# ML estimates for known or invented materials (not first-principles results)

Formula	Functional	Remark	Result
K0.5Ag0.5Ta0.75Nb0.25O3–barium titanate heterointerface grown on Ba0.5Sr0.5Zr0.75Sn0.25O3(001)	an ML model of a dielectric-dependent hybrid+SOC	this method failed a lab check	ΔE_v (K0.5Ag0.5Ta0.75Nb0.25O3 relative to BaTiO3) -0.04 eV
Ba0.5Sr0.5TiO3/CaZr0.75Ti0.25O3 on LaScO3(001)	an ML model of a dielectric-dependent hybrid+SOC	this method failed a lab check	ΔE_v (Ba0.5Sr0.5TiO3 relative to CaZr0.75Ti0.25O3) 0.70 eV
SrHfO3/LaScO3 on SrTiO3(001)	an ML model of a dielectric-dependent hybrid+SOC	this method failed a lab check	ΔE_v (SrHfO3 relative to LaScO3) -0.54 eV
sodium tantalate–bismuth scandate heterointerface grown on SrHfO3(001)	an ML model of a dielectric-dependent hybrid+SOC	this method failed a lab check	ΔE_v (NaTaO3 relative to BiScO3) -0.56 eV
β-(Al0.375Ga0.625)2O3–β-Al1.25In0.5Ga0.25O3 heterointerface grown on β-AlIn0.5Ga0.5O3(−201)	an ML model of a dielectric-dependent hybrid+SOC	this method failed a lab check	ΔE_v (β-Al0.75Ga1.25O3 relative to β-Al1.25In0.5Ga0.25O3) -0.08 eV
BiAlO3–potassium niobate heterointerface grown on KNbO3(001)	an ML model of a dielectric-dependent hybrid+SOC	this method failed a lab check	ΔE_v (BiAlO3 relative to KNbO3) 0.43 eV
β-AlGaO3–β-AlIn0.25Ga0.75O3 heterointerface grown on β-Al0.25Lu1.75O3(010)	an ML model of a dielectric-dependent hybrid+SOC	this method failed a lab check	ΔE_v (β-AlGaO3 relative to β-AlIn0.25Ga0.75O3) 0.08 eV
SrHf0.75Ge0.25O3/PbZr0.5Sn0.5O3 on SrZr0.5Sn0.5O3(001)	an ML model of a dielectric-dependent hybrid+SOC	this method failed a lab check	ΔE_v (SrHf0.75Ge0.25O3 relative to PbZr0.5Sn0.5O3) -1.04 eV
Ba0.5Pb0.5Hf0.25Sn0.75O3–Sr0.5Pb0.5Sn0.75Ti0.25O3 heterointerface grown on LaInO3(001)	an ML model of a dielectric-dependent hybrid+SOC	this method failed a lab check	ΔE_v (Ba0.5Pb0.5Hf0.25Sn0.75O3 relative to Sr0.5Pb0.5Sn0.75Ti0.25O3) -0.42 eV
KTaO3/Y0.5Bi0.5ScO3 on NdScO3(001)	an ML model of a dielectric-dependent hybrid+SOC	this method failed a lab check	ΔE_v (KTaO3 relative to Y0.5Bi0.5ScO3) -0.85 eV
lead titanate–strontium germanate heterointerface grown on NdGaO3(001)	an ML model of a dielectric-dependent hybrid+SOC	this method failed a lab check	ΔE_v (PbTiO3 relative to SrGeO3) 1.21 eV
KTa0.75Nb0.25O3–LaAl0.5Ga0.5O3 heterointerface grown on SrTiO3(001)	an ML model of a dielectric-dependent hybrid+SOC	this method failed a lab check	ΔE_v (KTa0.75Nb0.25O3 relative to LaAl0.5Ga0.5O3) -0.15 eV
Ca0.5Pb0.5Zr0.5Hf0.5O3–strontium stannate heterointerface grown on PrScO3(001)	an ML model of a dielectric-dependent hybrid+SOC	this method failed a lab check	ΔE_v (Ca0.5Pb0.5Zr0.5Hf0.5O3 relative to SrSnO3) 1.71 eV
LaAl0.25Y0.75O3–lead zirconate heterointerface grown on Ba0.5Pb0.5HfO3(001)	an ML model of a dielectric-dependent hybrid+SOC	this method failed a lab check	ΔE_v (LaAl0.25Y0.75O3 relative to PbZrO3) -0.76 eV
barium titanate–yttrium scandate heterointerface grown on SrTiO3(001)	an ML model of a dielectric-dependent hybrid+SOC	this method failed a lab check	ΔE_v (BaTiO3 relative to YScO3) 0.33 eV
BaTi0.5Ge0.5O3/LaAl0.25Ga0.75O3 on KTaO3(001)	an ML model of a dielectric-dependent hybrid+SOC	this method failed a lab check	ΔE_v (BaTi0.5Ge0.5O3 relative to LaAl0.25Ga0.75O3) 0.06 eV